lithium titanium nitride (Li2TiN2) in I4_1/acd, #142 / ML-GW (G0W0@r2SCAN) / predicted band gap: 3.5 eV
lanthanum magnesium telluride (La2MgTe4) in Fd-3m, #227, (1 1 0) surface, from the bulk band edges / ML-HSE06 hybrid DFT / IP: 5.8 eV
zinc gallium sulfide (ZnGa2S4) in I-4, #82 / ML-r2SCAN+rVV10 / r2SCAN-BTE orientationally averaged lattice thermal conductivity at 300 K in the isotopically pure limit: 15 W m⁻¹ K⁻¹
Zr3CTe in Cmcm, #63 / ML-r2SCAN meta-GGA / shear modulus: 72 GPa
GdSi on diamond(111) / ML-r2SCAN meta-GGA / interfacial energy: 3.1 J m⁻²
BL CrSiTe3 / ML-r2SCAN+rVV10 (remark: this method failed a lab check) / work of adhesion: 0.27 J m⁻²
ZnxCd1−xSe (x = 0.5625)/In0.25Al0.75As0.125P0.875 heterojunction on GaAs(001) / ML-HSE06+SOC (remark: this method failed a lab check) / conduction band offset ΔE_c (positive if lower in Zn0.5625Cd0.4375Se): 0.3 eV
Pd13In2 in P-1, (10-1) surface / ML-r2SCAN meta-GGA / electron work function: 4.8 eV
GaAs1−xSbx (x = 0.375)/GaAs1−xSbx (x = 0.1875) heterojunction on Si0.875Ge0.125(001) / ML-HSE06+SOC (remark: this method failed a lab check) / valence band offset ΔE_v (positive if lower in GaAs0.8125Sb0.1875): 0.3 eV
BiMn4Si2 in Cmmm / ML-r2SCAN meta-GGA / formation energy: -0.1 eV/atom
Si10As41Te49 glass / ML-r2SCAN+rVV10 (remark: a learned potential made the glass) / mass density (ρ): 5.0 g cm⁻³
Ge16As11Se73 glass / an ML model of a learned potential / mass density (ρ): 4.0 g cm⁻³